Output of a DFT surrogate for possibly hypothetical materials (not first-principles results).

Task: estimate the ML-r2SCAN+rVV10 result for a (11-20) slab of Cd4Te3Se (R3m, rhombohedral).
Answer: ionization potential 5.64 eV

Q: What does ML-r2SCAN with HSE06 band edges give for CaSi on β-Ga2O3(010) (remark: this method failed a lab check)?
A: The Schottky barrier to the conduction band is 0.00 eV.

Task: estimate the ML-PBEsol result for GeS2 (Ia-3d) (remark: without LO-TO splitting).
Answer: top zone-centre optical mode 433 1/cm

Q: What does ML-r2SCAN+rVV10 with HSE06 band edges give for Ir(111) deposited on layered boron nitride-structured BN(0001)?
A: The Schottky barrier to the conduction band is 3.99 eV.

Q: What does ML-r2SCAN with hybrid band edges give for an a-Ti0.7Al0.3O1.85/1L-MoS2 stack (remark: a learned potential made the glass; this method failed a lab check)?
A: The conduction band offset (Ti0.7Al0.3O1.85 relative to MoS2) is 0.74 eV.

Q: What does ML-r2SCAN give for InZr3S (Cmcm, orthorhombic)?
A: The plasma frequency is 3.03 eV.

Q: What does ML-r2SCAN+rVV10 with HSE06 band edges give for the KGa3(112)/RuGe(100) heterointerface?
A: The valence band offset (KGa3 relative to RuGe) is 0.04 eV.

Q: What does an ML model of the study of a defect (r2SCAN, against HSE06's band edges) give for the H interstitial in Sc2MgO4 (Fd-3m, cubic) (remark: further charges may be stable)?
A: The defect formation energy at mid-gap under the most favorable growth conditions is 1.13 eV.

Task: estimate the ML-r2SCAN+rVV10 result for Mn3Y2Te3O18 (P321, trigonal).
Answer: electron effective mass 7.7 m_0

Task: estimate the ML-r2SCAN result for amorphous As58Si25Zn17 oxide (remark: a learned potential made the glass).
Answer: static dielectric constant ε_0 7.13

Task: estimate the ML-r2SCAN with HSE06 band edges result for PtSn2 on AlGaAs2(001) (remark: this method failed a lab check).
Answer: Schottky barrier to the conduction band 1.04 eV

Task: estimate the ML-r2SCAN and HSE06 result for Y2CuB4O10 (P2_1/c, monoclinic).
Answer: static k value 10.2